Approximate values from a learned model for possibly hypothetical materials (not simulated directly)

We ran ML-r2SCAN+rVV10 on Mg4BAsSe4 (Cmc21, no. 36) and found that its max. phononic bandgap width is 185 cm^-1. When BeP2 (beryllium diphosphide) (C2/c, no. 15) is calculated with ML-r²SCAN, the max. phononic bandgap width is 59 cm^-1. We ran ML-r²SCAN on ScOs2 (P63/mmc) and found that its max. phononic bandgap width is 5 cm^-1. We ran ML-r²SCAN on Zn2Ge (P63/mmc) and found that its max. phononic bandgap width is 4 cm^-1.